cubic barium telluride (Fm-3m, #225), (210) surface, from the bulk band edges by ML-HSE06 -> ionization potential 4.78 eV
monoclinic RuN₃F₂ (C2/m, #12), (131) surface, from the bulk band edges by ML-r2SCAN -> ionization potential 6.32 eV
triclinic lanthanum copper tantalum oxide (LaCuTa₂O₈) (P-1, #2), (100) surface, from the bulk band edges by ML-r2SCAN -> ionization potential 6.61 eV
monoclinic NdS(SH) (P2₁/m, #11), (001) surface, from the bulk band edges by ML-r2SCAN (remark: 4f levels left out) -> ionization potential 5.67 eV
HfV4O6 (C2/m), (001) surface, from the bulk band edges by ML-r2SCAN+rVV10 -> ionization potential 2.94 eV
PrZnAsO (P4/nmm), (110) surface, from the bulk band edges by ML-r2SCAN+rVV10 (remark: 4f levels left out) -> ionization potential 3.93 eV
orthorhombic Li₅NBr₂ (Immm, #71), (011) surface, from the bulk band edges by ML-r2SCAN -> ionization potential 4.08 eV
monoclinic Ge₂SF₂ (C2/m, #12), (110) surface, from the bulk band edges by ML-HSE06 -> ionization potential 5.87 eV
tetragonal magnesium zinc phosphide (Mg₂ZnP₂) (I4/mmm, #139), (211) surface, from the bulk band edges by ML-HSE06 -> ionization potential 4.53 eV
monoclinic Ba₃S₂P₄ (P2₁/c, #14), (100) surface, from the bulk band edges by ML-r2SCAN -> ionization potential 4.14 eV
monoclinic silver zirconium sulfide (Ag₂ZrS₃) (C2/m, #12), (100) surface, from the bulk band edges by ML-r2SCAN+rVV10 -> ionization potential 5.45 eV
hexagonal lanthanum zinc aluminum selenide (La₃ZnAlSe₇) (P6₃, #173), (11-20) surface, from the bulk band edges by ML-r2SCAN+rVV10 -> ionization potential 4.47 eV